Surrogate-model predictions

* tetragonal Ta2Se (001)/trigonal ZrTe2 (0001): estimated r²SCAN+rVV10 work of separation (WoS) 0.4 J m⁻²
* tetragonal Cr5B3 (112)/tetragonal YSi2 (101): estimated r²SCAN+rVV10 work of separation (WoS) 3.6 J m⁻²
* orthorhombic FeB (110)/cubic SnF3 (100): estimated r²SCAN+rVV10 (remark: this method failed a lab check: work of separation) work of separation (WoS) 0.5 J m⁻²
* P42/mmc PtS(101) on I-42m Ag2BaGeS4(001): estimated r²SCAN+rVV10 work of separation (WoS) 0.9 J m⁻²
* P63/mmc Tc(0001) on P4132 Nb3Al2C(100): estimated r²SCAN+rVV10 work of separation (WoS) 4.5 J m⁻²
* monoclinic TaSb2 (10-1)/TiSi2 (111) [Fddd]: estimated r²SCAN+rVV10 work of separation (WoS) 1.3 J m⁻²
* Mn5Si3-type Y5Si3 (10-10)/hexagonal Ru2B3 (10-10): estimated r²SCAN+rVV10 work of separation (WoS) 3.7 J m⁻²
* tetragonal TaO2 (100)/tetragonal ZnP2 (001): estimated r²SCAN+rVV10 (remark: this method failed a lab check: work of separation) work of separation (WoS) 0.8 J m⁻²
* body-centered cubic K (111)/hexagonal Tc (0001): estimated r²SCAN+rVV10 work of separation (WoS) 1.2 J m⁻²
* trigonal HfS2 (0001)/tetragonal AgGaS2 (110): estimated r²SCAN+rVV10 work of separation (WoS) 0.2 J m⁻²
* hexagonal ScTe (10-10)/FeB-type TiB (210): estimated r²SCAN+rVV10 work of separation (WoS) 1.4 J m⁻²
* film of CuZn (110) on WB (110) (α-MoB structure): estimated r²SCAN+rVV10 (remark: this method has passed no lab check, and failed one on pairs that react) interfacial cleavage energy 2.9 J m⁻²
* body-centered cubic W (110)/t-ZrO2 (100): estimated r²SCAN+rVV10 (remark: this method failed a lab check: work of separation) work of separation (WoS) 2 J m⁻²
* cubic PrH2 (110)/L12 VRh3 (100): estimated r²SCAN+rVV10 work of separation (WoS) 3 J m⁻²
* trigonal Pr2O2S (0001)/hexagonal Al5C3N (0001): estimated r²SCAN+rVV10 work of separation (WoS) 0.8 J m⁻²
* body-centered cubic Li (100)/cubic CaS (100): estimated r²SCAN+rVV10 (remark: this method failed a lab check: work of separation) work of separation (WoS) 0.6 J m⁻²
* 3C-Ag (100)/cubic Cs2PbCl6 (100): estimated r²SCAN+rVV10 (remark: this method failed a lab check: work of separation) work of separation (WoS) 0.3 J m⁻²
* rhombohedral Pt2Te3 (0001)/cubic Nb3Ge (110): estimated r²SCAN+rVV10 work of separation (WoS) 2.3 J m⁻²
* hexagonal Ti2AlC (0001)/B3 AlSb (111)B: estimated r²SCAN+rVV10 (remark: this method failed a lab check: work of separation) work of separation (WoS) 3.3 J m⁻²
* cubic SrHg (111)/hexagonal perovskite Ba5Ta4O15 (0001): estimated r²SCAN+rVV10 (remark: this method failed a lab check: work of separation) work of separation (WoS) 1.5 J m⁻²
* I4/mcm Ba3SiO5(110) on P2/c GdTaO4(001): estimated r²SCAN+rVV10 work of separation (WoS) 1.9 J m⁻²
* film of Ga (010) on WB (112) (α-MoB structure): estimated r²SCAN+rVV10 (remark: this method has passed no lab check, and failed one on pairs that react) interfacial cleavage energy 2.5 J m⁻²
* orthorhombic Cu3Sn (021)/B35 CoSn (10-10): estimated r²SCAN+rVV10 work of separation (WoS) 2.7 J m⁻²
* β-Mn-type Mo3Al2C (100)/orthorhombic Mo2C (111): estimated r²SCAN+rVV10 work of separation (WoS) 5.2 J m⁻²